Values estimated by a neural network for known or invented materials (not calculations)

[ML-DFT-r2SCAN] Ba9Ca17CrO27 (space group Cm): E_form = -2.93 eV per atom
[an ML model of the study of adsorption in HSE06+D4 (starting from r²SCAN's structures)] InGa2Sb3 (space group Cc), (20-1) surface: HSE06-D4 adsorption energy of CO = -0.36 eV
[ML-DFT-r2SCAN] Rh3Al5 (space group I4/mmm): plasma frequency ωp = 3.89 eV
[ML-r²SCAN+U+rVV10] C4H6NiO6 (space group P212121): hole effective mass mh* = 8.3 m_e
[ML-DFT-r2SCAN] NbSb (space group I41md): average linear thermal expansivity at room temperature = 7.0 10⁻⁶/K
[ML-DFT-r2SCAN] AcAgOSe (space group P4/nmm): static dielectric constant ε0 = 21.5
[ML-DFT-r2SCAN] Mo2N(112) (space group I4/mcm): surface formation energy = 2.48 J m-2
[ML-HSE06+SOC] junction between In0.375Ga0.625As and In0.5Al0.3125Ga0.1875P, pseudomorphic on InAs(001) (remark: this method failed a lab check): conduction band offset of In0.5Al0.3125Ga0.1875P with respect to In0.375Ga0.625As = 0.70 eV
[ML-r²SCAN+rVV10] NaHgZn2InTe5 (space group P212121): hole effective mass mh* = 0.66 m_e
[ML-r²SCAN+rVV10] MgBr2 (0001) [P-3m1]/TiS3 (001) [P21/m] stack, coincidence cell 2 (remark: this method failed a lab check): work of separation per unit area = 0.22 J m-2
[an ML model of a dielectric-dependent hybrid+SOC] junction between β-Ga2O3 and β-Al0.25Ga1.75O3, pseudomorphic on β-Al0.5In0.25Ga1.25O3(−201) (remark: this method failed a lab check): valence band offset of β-Ga2O3 with respect to β-Al0.25Ga1.75O3 = 0.01 eV
[ML-HSE06+SOC] junction between In0.0625Ga0.9375As0.75P0.25 and GaAs, pseudomorphic on Ge(001) (remark: this method failed a lab check): conduction band offset of GaAs with respect to In0.0625Ga0.9375As0.75P0.25 = -0.05 eV
[ML-DFT-r2SCAN] GaMoO4Cl (space group C2/m), at a temperature of 300 K: phonon thermal conductivity of the isotopically pure crystal = 1.78 W/(m K)
[ML-DFT-r2SCAN] a-Si25.2Hf12.8B2O21.6N38.4 (remark: a learned potential made the glass): dielectric constant κ (static) = 11.6
[ML-r²SCAN+rVV10 with HSE06 band edges] InSe (space group R3m), iodine-on-selenium substitution (remark: further charges may be stable): acceptor ionization energy (0/-) = 1.24 eV
[ML-r²SCAN with HSE06 band edges] Ba6Ti3NbS9F9 (space group P4/nmm), nitrogen-on-sulfur substitution (remark: further charges may be stable): acceptor ionization energy (0/-) = 0.84 eV